ML estimates for real and hypothetical materials (not simulated directly)

We ran ML-r²SCAN on Hf$_{3}$Al$_{2}$GeTe$_{6}$O$_{23}$ [P$\bar{1}$] (remark: without LO-TO splitting) and found that its top zone-centre optical mode is 870 cm-1. We ran ML-r²SCAN on a (0001)-oriented surface of PdGaAl [R$\bar{3}$m] and found that its specific surface energy is 1.0 J/m2. We ran ML-r2SCAN+rVV10 on a dilute Mn dopant in elemental bismuth [R$\bar{3}$m] and found that its solution energy relative to the elemental solute is 1.0 eV. We ran an ML model of a dielectric-dependent hybrid + SOC on the interface of β-Al$_{0.5}$In$_{0.25}$Ga$_{1.25}$O$_{3}$ with β-Al$_{0.5}$In$_{0.5}$GaO$_{3}$, ($\bar{2}$01) orientation, at the in-plane lattice constant of β-Ga$_{2}$O$_{3}$ (remark: this method failed a lab check) and found that its conduction-band edge of the second layer above that of the first layer is -0.2 eV. When largely disordered Zr3Ba on amorphous ZrO2 is calculated with ML-r²SCAN (remark: a learned potential made the glass; this method failed a lab check), the metal gate effective work function is 3.5 eV. When a Si$_\text{Ga}$ center in Bi$_{25}$GaO$_{39}$ [P1] is calculated with ML-r2SCAN with HSE06 band edges (remark: further charges may be stable), the E(+/0) - E$_{VBM}$ is 3.3 eV. We ran ML-r²SCAN on SiO$_{2}$-B$_{2}$O$_{3}$-MgO glass (molar ratio 52.6:17:30.4) (remark: a learned potential made the glass) and found that its static dielectric constant is 5.2. We ran ML-PBEsol+U on ruthenium(IV) sulfide [P2$_{1}$/c] and found that its static dielectric constant is 20. We ran ML-r2SCAN+rVV10 on Y$_{2}$O$_{3}$-CaO-ZrO$_{2}$ glass (molar ratio 26.6:39.2:34.2) (remark: a learned potential made the glass) and found that its gravimetric density is 4.6 g/cc. We ran ML-r2SCAN with HSE06 band edges on Mg on As's site in BaZnAsF [P4/nmm] (in the growth that favours it most) (remark: further charges may be stable) and found that its midgap formation energy is 1.9 eV. We ran ML-HSE on the (21-31) surface of SnB2S4 [R-3] (from the bulk band edges) and found that its VBM depth below vacuum is 6.1 eV. We ran an ML model of a dielectric-dependent hybrid + SOC on KNbO3/Ba0.5Sr0.5TiO3 on Ba0.5Sr0.5Zr0.25Ti0.75O3(001) (remark: this method failed a lab check) and found that its conduction-band edge of the second layer above that of the first layer is 0.5 eV. We ran ML-r2SCAN and HSE06 on Ce$_{2}$Sb$_{6}$Te$_{3}$Se$_{3}$S$_{6}$ [C2/m] and found that its static dielectric constant is 65. When NbIr on CdTe(110) is calculated with ML-r2SCAN with HSE06 band edges (remark: this method failed a lab check), the φ$_{Bn}$ is 0.0 eV. When Rh$_{9}$CuBi$_{2}$ [P4/mmm] is calculated with ML-r²SCAN, the plasma frequency is 3.5 eV. When Al$_{2}$O$_{3}$-SrO-SiO$_{2}$ glass (molar ratio 49.3:32.8:17.9) is calculated with an ML model of a learned potential, the specific mass is 3.2 g/cc. When Rb$_{3}$Sc(PO$_{4}$)$_{2}$ [C2] is calculated with ML-HSE, the estimated band gap is 6.3 eV. We ran ML-r²SCAN on Zr$_{2}$Ni$_{2}$Pd$_{2}$GaAl [P$\bar{4}$m2] and found that its estimated band gap is 0.0 eV. We ran ML-r2SCAN+rVV10 on Fm-3m CeO2(110) on P-3m1 CaMg2As2(0001), fit 2 (remark: this method failed a lab check) and found that its work of separation is 1.6 J/m2. When single-layer PtS$_{2}$ on a NbSe$_{2}$ electrode is calculated with ML-r2SCAN+rVV10, the W$_{ad}$ (unrelaxed) is 0.3 J/m2. When the (110) surface of TbCr4In8 [I4/mmm] is calculated with ML-r²SCAN, the specific surface energy is 1.0 J/m2. We ran ML-r2SCAN+rVV10 with HSE06 band edges on the InSe(0001) [P6$_{3}$/mmc]/tetragonal Ba$_{4}$As$_{2}$O(001) heterointerface and found that its valence-band edge of the film above that of the substrate is -1.1 eV. We ran ML-HSE on TlCrWO$_{6}$ [P$\bar{3}$1c] and found that its optical dielectric constant is 5.5. When hexagonal YSi$_{2}$(10$\bar{1}$1) on top of cubic RbAu(110) is calculated with ML-r2SCAN+rVV10 with HSE06 band edges (remark: this method failed a lab check), the φ$_{Bn}$ is -0.1 eV.